crystal, symmetry, method, result
Zr5Al3GaO3, P3, ML-r2SCAN, ωp 2.19 eV
ordered PdIn0.25Al0.75, R3, ML-r2SCAN, unscreened plasma frequency ωp from the r²SCAN functional 4.57 eV
Rh6PtZn, C2/m, ML-r2SCAN, ωp 3.89 eV
YCu2F8, I422, ML-r2SCAN, ωp 0.81 eV
Mg2Zn7In9Ag19, C2/m, ML-r2SCAN, ωp 6.29 eV
CaYBi2Ir5, Pmmm, ML-r2SCAN, ωp 3.42 eV
InY3Ni8, R3m, ML-r2SCAN, ωp 2.55 eV
Ti8Si2C3Te3, P-3m1, ML-r2SCAN, ωp 2.56 eV
SCoSn2, Cmcm, ML-r2SCAN, ωp 2.92 eV
Y12Co6Sn, Im-3, ML-r2SCAN, ωp 1.29 eV
Ca3Al8Ga3, Immm, ML-r2SCAN, ωp 4.68 eV
Zr3SnC2Sb, P2_1/m, ML-r2SCAN, ωp 3.85 eV
Y2PdPt3Ga4, P-4m2, ML-r2SCAN, ωp 4.62 eV
Y2MgFe2Co2, Cmc2_1, ML-r2SCAN, ωp 2.10 eV
Co2MnSi, Imm2, ML-r2SCAN, ωp 4.15 eV
cobalt phosphoselenide (CoPSe), Pmn2_1, ML-r2SCAN, ωp 1.06 eV
Y3Ge8Mo3N18, Pmmn, ML-r2SCAN, ωp 1.17 eV
Li2MgAl20, I4/mmm, ML-r2SCAN, ωp 7.87 eV
MnPt2Cu5, Pbam, ML-r2SCAN, ωp 4.72 eV
LaY2Ir9, R-3m, ML-r2SCAN, ωp 2.97 eV
CaMgGa2Ni2, Pnma, ML-r2SCAN, ωp 4.11 eV
Sc2Ge, P6_3/mmc, ML-r2SCAN, ωp 2.37 eV
TiCCr6, P-6m2, ML-r2SCAN, ωp 2.06 eV
Ba5CaSc9In18, P6_3/mcm, ML-r2SCAN, ωp 1.98 eV